Surrogate-model predictions

monoclinic hafnium oxide (space group P2₁/c, monoclinic), (Coᵢ–Oᵢ) defect complex | ML-HSE06 | binding energy (positive if they attract) (Co_i(0) + O_i(-2) → Co_i–O_i(-2)) 0.39 eV
zinc-blende Si₀.₅Ge₀.₅ (space group F-43m, cubic), (Zr(Si)–V(Ge)) defect complex, an ordered alloy | ML-HSE06 | binding energy (positive if they attract) (Zr_Si(0) + v_Ge(0) → Zr_Si–v_Ge(0)) 1.21 eV
tungstenite (tungsten disulfide) (space group P6₃/mmc, hexagonal), (V(W)–Kᵢ) defect complex | surrogate HSE06 | binding energy (positive if they attract) (v_W(-1) + K_i(+1) → v_W–K_i(0)) 1.05 eV
monoclinic zirconia, (In(Zr)–Na(Zr)) defect complex | ML-HSE06 | binding energy (positive if they attract) (In_Zr(-1) + Na_Zr(+1) → In_Zr–Na_Zr(0)) 0.67 eV
α-quartz silica, (Ca(Si)–Liᵢ) defect complex | ML-predicted HSE06 | binding energy (positive if they attract) (Fermi level at the valence band's top) 0 eV
zinc-blende gallium arsenide (space group F-43m, cubic), (Ca(Ga)–Mg(Ga)) defect complex | ML-predicted HSE06 (remark: shallow levels aren't counted) | transition level above valence band (0/-1) 0.07 eV
corundum (alumina), (V(O)–Crᵢ) defect complex | ML-estimated HSE06 (remark: shallow levels aren't counted) | transition level above valence band (+4/+3) 2.2 eV
4H-silicon carbide, Ta–vacancy pair moving on the Si sublattice, q=+2 | ML-r²SCAN | migration barrier 4.68 eV
wurtzite aluminum nitride, (Ge(Al)–Cᵢ) defect complex | ML-HSE06 | binding energy (positive if they attract) (Ge_Al(-1) + C_i(-2) → Ge_Al–C_i(-3)) 0.55 eV
ordered Hf₀.₅Zr₀.₅O₂ (space group Pc, monoclinic), (Fe(Zr)–Zn(Hf)) defect complex, an ordered alloy | ML-HSE06 | binding energy (positive if they attract) (Fe_Zr(-1) + Zn_Hf(-2) → Fe_Zr–Zn_Hf(-3)) -0.1 eV
IGZO (space group P2/m, monoclinic), (I(O)–Naᵢ) defect complex, an ordered alloy | surrogate HSE06 | binding energy (positive if they attract) (Fermi level at the valence band's top) -0.63 eV
wurtzite gallium nitride (space group P6₃mc, hexagonal), (Na(Ga)–Nᵢ) defect complex | ML-predicted HSE06 | binding energy (positive if they attract) (Na_Ga(-1) + N_i(+1) → Na_Ga–N_i(0)) 2.23 eV
c-boron nitride, (Al(B)–Y(B)) defect complex | ML-estimated HSE06 | binding energy (positive if they attract) (between neutral defects) -0.19 eV
cubic yttrium oxide (space group Ia-3, cubic), (Al(Y)–P(Y)) defect complex | ML-estimated HSE06 (remark: shallow levels aren't counted) | transition level below conduction band (-2/-3) 0.36 eV
cubic cadmium telluride, (Hᵢ–Liᵢ) defect complex | estimated HSE06 | binding energy (positive if they attract) (H_i(+1) + Li_i(+1) → H_i–Li_i(+2)) -0.21 eV
hexagonal germanium dioxide, (Ag(Ge)–Y(Ge)) defect complex | ML-HSE06 | binding energy (positive if they attract) (Ag_Ge(0) + Y_Ge(+1) → Ag_Ge–Y_Ge(+1)) 1.95 eV
rutile (titanium dioxide), (Be(Ti)–Hᵢ) defect complex | estimated HSE06 | binding energy (positive if they attract) (Be_Ti(0) + H_i(+1) → Be_Ti–H_i(+1)) 0.48 eV
silicon-I, (Cuᵢ–Siᵢ) defect complex | surrogate HSE06 (remark: shallow levels aren't counted) | transition level above valence band (+1/0) 0.46 eV
wurtzite zinc oxide, (Beᵢ–Hᵢ) defect complex | ML-predicted HSE06 | binding energy (positive if they attract) (Be_i(+2) + H_i(+1) + 2 e⁻ → Be_i–H_i(+1)) -0.27 eV
zinc-blende ZnS, (Hf(Zn)–Mnᵢ) defect complex | surrogate HSE06 (remark: shallow levels aren't counted) | transition level below conduction band (+3/+2) 1.75 eV
diamond (carbon), (As(C)–H(C)) defect complex | surrogate HSE06 (remark: shallow levels aren't counted) | transition level below conduction band (0/-2) 1.82 eV
monoclinic gallium oxide, (Si(O)–Sr(Ga)) defect complex | ML-predicted HSE06 (remark: shallow levels aren't counted) | transition level below conduction band (0/-1) 0.97 eV
cubic scandium oxide (space group Ia-3, cubic), (Cd(Sc)–Sr(Sc)) defect complex | surrogate HSE06 (remark: shallow levels aren't counted) | transition level above valence band (+1/0) 0.57 eV
alpha-tin monoxide, (N(O)–Si(O)) defect complex | ML-HSE06 (remark: shallow levels aren't counted) | transition level above valence band (+5/+4) 0.04 eV